Predictions of a model fitted to DFT for possibly hypothetical materials.

ML-r2SCAN meta-GGA predicts that Zr3V2Sb2 (I4/mmm) has a density of 7.20 g/cm³.
ML-r²SCAN+rVV10 shifted to the HSE06 gap gives LiScSSe (P3m1) a birefringence at 589 nm of 0.179.